Values estimated by a neural network for possibly hypothetical materials (not first-principles results):

When monolayer PtTe2 on Au(111) is calculated with ML-r2SCAN+rVV10 with HSE06 band edges (remark: this method failed a lab check), the n-type Schottky barrier height is 0.74 eV.

We ran ML-r2SCAN+rVV10 with HSE06 band edges on 3C-Ag(100)/orthorhombic Sr2Nb2O7(010) (remark: this method failed a lab check) and found that its n-type Schottky barrier height is 0.15 eV.

We ran ML-r2SCAN on Li2CeMgO4 [P2/m] and found that its effective mass of a hole (m*h) is 2.23 m_0.

When Pd(111) on SiC(110) (zinc blende structure) is calculated with ML-r2SCAN+rVV10 with HSE06 band edges, the n-type Schottky barrier height is 0.89 eV.

We ran ML-r2SCAN on Mo2Ru9Zn [P4/mmm] and found that its estimated Eg is 0.00 eV.

When ZrC on top of GaP(110) is calculated with ML-r2SCAN, the specific interface energy γi is 0.39 J m-2.

When Ge/Si0.28125Ge0.625Sn0.09375, pseudomorphic on Ge(110) is calculated with ML-HSE06 with spin–orbit coupling (remark: this method failed a lab check), the conduction band offset (Si0.28125Ge0.625Sn0.09375 relative to Ge) is -0.02 eV.

When tetragonal TlSe(100) covered by trigonal SiO2(01-11) is calculated with ML-r2SCAN+rVV10 with HSE06 band edges, the valence band offset (SiO2 relative to TlSe) is -3.78 eV.

When a Ru(10-10) contact to monolayer ZrS3 is calculated with ML-r2SCAN+rVV10, the unrelaxed interfacial cleavage energy is 4.43 J m-2.

When a Sb3Sc/amorphous ZrO2 gate stack, interfacial oxygen 7 nm⁻² is calculated with ML-r2SCAN (remark: a learned potential made the glass), the work of separation with slabs frozen at the interface geometry is 3.61 J m-2.

We ran ML-r2SCAN+rVV10 with HSE06 band edges on orthorhombic Sb2S3(100) covered by tetragonal PdSe(001) and found that its valence band offset (PdSe relative to Sb2S3) is 0.44 eV.

We ran ML-r2SCAN on Sr3PtIn3 [C2/m] and found that its ħω_p is 2.97 eV.

We ran an ML model of the study of a defect (r2SCAN, against HSE06's band edges) on B on the Ge site in Ag2CdGeS4 [Pna21] (remark: further charges may be stable) and found that its mid-gap defect formation energy in the most favourable chemical-potential limit is 0.60 eV.

We ran ML-PBE0 on I on the Te site in MgTe (magnesium telluride) [P63mc] (remark: further charges may be stable) and found that its (−/0) thermodynamic transition level above the valence band edge is 3.44 eV.

When Hf5Mg10Ti5Al9Si6 [P4mm] is calculated with ML-r2SCAN, quasi-harmonic to first order, the r2SCAN-calculated average linear thermal expansivity at T = 300 K is 11.3 ×10⁻⁶ K⁻¹.

We ran ML-r2SCAN on BaPtCd2In [I-4m2] and found that its ħω_p is 4.81 eV.

When InxGa1−xAs (x = 0.25)/Si1−xGex (x = 0.375), pseudomorphic on Ge(110) is calculated with ML-HSE06 with spin–orbit coupling (remark: this method failed a lab check), the valence band offset (In0.25Ga0.75As relative to Si0.625Ge0.375) is -0.01 eV.

When Pb4Sn2VSbO13 [P21] is calculated with ML-r2SCAN0, the εs is 39.7.

We ran ML-r2SCAN on Sc3Ir2Ga [P-6m2] and found that its modulus of elasticity in shear is 50 GPa.

We ran ML-HSE06 on NaOGeN [R3m] and found that its ε_inf is 3.74.

We ran ML-r2SCAN+rVV10 with HSE06 band edges on Se on the Mn site in Mn4SSe3 [Pmm2] (remark: further charges may be stable) and found that its (0/+) thermodynamic transition level above the valence band edge is 0.51 eV.

We ran ML-HSE06 on Al on the Zn site in MgZnSe2 [P3m1] (remark: further charges may be stable) and found that its (0/+) thermodynamic transition level above the valence band edge is 2.75 eV.

When a Ti3(AsO4)4(O2)2(102) slab [I-4] (from the bulk band edges) is calculated with ML-HSE06, the ionization potential is 9.29 eV.

When a dilute Ir solute in Re [P63/mmc] is calculated with ML-r2SCAN, the solution energy referenced to the solute's elemental chemical potential is -0.68 eV.

When YLiOSe [P4/nmm] is calculated with ML-DD-r2SCANH with spin-orbit coupling, the estimated Eg is 4.28 eV.

When the hexagonal TiSe(10-10)/tetragonal BaTiO3(100) interface is calculated with ML-r2SCAN+rVV10 (remark: this method failed a lab check), the work per unit area to separate the interface into two free surfaces is 0.72 J m-2.

We ran ML-r2SCAN+rVV10 on a SrPdVO5(-112) slab [P-1] and found that its surface energy is 0.84 J m-2.

When the (100) surface of Nd2MgSnO6 [P21/c] is calculated with ML-r2SCAN+rVV10 (remark: 4f levels left out), the ionization potential is 6.08 eV.

When SrTe2Cl10 [C2/c] is calculated with ML-r2SCAN+rVV10, the modulus of elasticity in shear is 7.1 GPa.

We ran ML-r2SCAN+rVV10 with HSE06 band edges on hexagonal MoSe2(0001) covered by tetragonal MnF2(100) and found that its valence band offset (MnF2 relative to MoSe2) is -1.90 eV.

We ran ML-r2SCAN+rVV10 on Rb8H2Ru4Br20O3 [I4/mmm] and found that its effective mass of a hole (m*h) is 3.7 m_0.

We ran ML-r2SCAN on Al with Mn in solid solution (800 K) and found that its Gibbs energy of GB segregation is -0.09 eV.